Estimated by a model fitted to DFT

Task: estimate the ML-predicted r2SCAN+rVV10 result for the NbBO4(110) [I4_1/amd]/LaN(100) [Fm-3m] interface.
Answer: work of separation 0.86 J/m²

Task: estimate the ML-predicted r2SCAN+rVV10 result for the VH2(111) [Fm-3m]/Pd4Se(100) [P-42_1c] interface.
Answer: work of separation 3.03 J/m²

Q: What does ML-predicted r2SCAN+rVV10 give for the TiN(100) [Fm-3m]/MnF2(110) [P4_2/mnm] interface (remark: this method failed a lab check: work of separation)?
A: The work of separation is 1.1 J/m².

Task: estimate the ML-predicted r2SCAN+rVV10 result for the Zr3Al3C5(0001) [P6_3/mmc]/MoO2(101) [P4_2/mnm] interface.
Answer: work of separation 3.25 J/m²

Task: estimate the ML-predicted r2SCAN+rVV10 result for the LaGa2(0001) [P6/mmm]/TiSi2(010) [Cmcm] interface.
Answer: work of separation 3.01 J/m²

Task: estimate the ML-predicted r2SCAN+rVV10 result for the Al(110) [Fm-3m]/CuBr(110) [F-43m] interface (remark: this method failed a lab check: work of separation).
Answer: work of separation 1 J/m²

Task: estimate the ML-predicted r2SCAN+rVV10 result for the ScNi2(111) [Fd-3m]/SrS(100) [Fm-3m] interface (remark: this method failed a lab check: work of separation).
Answer: work of separation 1.24 J/m²

Task: estimate the ML-predicted r2SCAN+rVV10 result for Fm-3m Ca(111) on Pbam Ca2SnO4(101) (remark: this method failed a lab check: work of separation).
Answer: work of separation 2.03 J/m²

Q: What does ML-predicted r2SCAN+rVV10 give for the NiB(010) [Cmcm]/As2O5(100) [P2_12_12_1] interface (remark: this method failed a lab check: work of separation)?
A: The work of separation is 1.66 J/m².

Q: What does ML-predicted r2SCAN+rVV10 give for the Ti2InN(0001) [P6_3/mmc]/CoSn(10-10) [P6/mmm] interface?
A: The work of separation is 4.29 J/m².

Task: estimate the ML-predicted r2SCAN+rVV10 result for P63/mmc Ti2GaN(10-11) on P63/mmc Hf(10-10).
Answer: work of separation 3.59 J/m²

Q: What does ML-predicted r2SCAN+rVV10 give for Fd-3m LaRu2(111) on P6/mmm ThNi2(10-10)?
A: The work of separation is 3.58 J/m².

Q: What does ML-predicted r2SCAN+rVV10 give for P63/mmc Mo2GaC(0001) on I-42d CuAlSe2(110) (remark: this method failed a lab check: work of separation)?
A: The work of separation is 2.54 J/m².

Q: What does ML-predicted r2SCAN+rVV10 give for the Nb2AlC(0001) [P6_3/mmc]/SiO2(10-10) [P3_221] interface (remark: this method failed a lab check: work of separation)?
A: The work of separation is 3.46 J/m².

Task: estimate the ML-predicted r2SCAN+rVV10 result for the Ta2C(01-11) [P-3m1]/Ni3Se2(10-11) [R32] interface.
Answer: work of separation 2.34 J/m²

Q: What does ML-predicted r2SCAN+rVV10 give for In(101) on SnO(001) (litharge structure) (remark: this method failed a lab check: a work of adhesion's change between two substrates)?
A: The work of separation is 0.36 J/m².

Q: What does ML-predicted r2SCAN+rVV10 give for the LiGa(100) [Fd-3m]/PtCoO2(11-20) [R-3m] interface?
A: The work of separation is 2.73 J/m².

Q: What does ML-predicted r2SCAN+rVV10 give for I41/amd Sn(100) on Cmcm ScGe(111)?
A: The work of separation is 1.28 J/m².

Q: What does ML-predicted r2SCAN+rVV10 give for the Li2Te(111) [Fm-3m]/AgAuF4(112) [I4/mcm] interface?
A: The work of separation is 0.82 J/m².

Task: estimate the ML-predicted r2SCAN+rVV10 result for P63/mmc Li3P(0001) on P21/c Ba2Bi2O5(10-1).
Answer: work of separation 0.93 J/m²

Q: What does ML-predicted r2SCAN+rVV10 give for the MgAg(110) [Pm-3m]/Ta2B(101) [I4/mcm] interface?
A: The work of separation is 2.77 J/m².

Task: estimate the ML-predicted r2SCAN+rVV10 result for the interface between Pb(001) and LaPO4(001) (monazite structure) (remark: this method failed a lab check: a work of adhesion's change between two substrates).
Answer: work of separation 0.38 J/m²

Q: What does ML-predicted r2SCAN+rVV10 give for Al(111) on PdSi(111) (MnP structure) (remark: this method has passed no lab check, and failed one on pairs that react)?
A: The work of separation is 2.29 J/m².

Q: What does ML-predicted r2SCAN+rVV10 give for Fm-3m Pd(111) on Pm-3m HoTl(111)?
A: The work of separation is 3.67 J/m².

Q: What does ML-predicted r2SCAN+rVV10 give for the LaPt2(110) [Fd-3m]/MnAs(10-10) [P6_3/mmc] interface?
A: The work of separation is 2.14 J/m².

Q: What does ML-predicted r2SCAN+rVV10 give for CuAu(101) on BeO(11−20) (wurtzite structure) (remark: this method failed a lab check: a work of adhesion's change between two substrates)?
A: The work of separation is 0.65 J/m².

Q: What does ML-predicted r2SCAN+rVV10 give for the Pd4S(110) [P-42_1c]/SrSe(100) [Fm-3m] interface (remark: this method failed a lab check: work of separation)?
A: The work of separation is 1.49 J/m².

Q: What does ML-predicted r2SCAN+rVV10 give for the LaCu2(0001) [P6/mmm]/Pt3Ge2(001) [Pnma] interface?
A: The work of separation is 2.43 J/m².

Task: estimate the ML-predicted r2SCAN+rVV10 result for the interface between Fe(110) and Sr-terminated SrZrO3(101) (orthorhombic perovskite structure) (remark: this method failed a lab check: a work of adhesion's change between two substrates).
Answer: work of separation 1.14 J/m²

Q: What does ML-predicted r2SCAN+rVV10 give for the IrF3(10-11) [R-3c]/SrSi6N8(100) [Imm2] interface?
A: The work of separation is 2.8 J/m².

Task: estimate the ML-predicted r2SCAN+rVV10 result for the Be(0001) [P6_3/mmc]/BaS(100) [Fm-3m] interface (remark: this method failed a lab check: work of separation).
Answer: work of separation 0.77 J/m²

Q: What does ML-predicted r2SCAN+rVV10 give for the Y2C(0001) [R-3m]/SnF3(111) [Fm-3m] interface (remark: this method failed a lab check: work of separation)?
A: The work of separation is 4.39 J/m².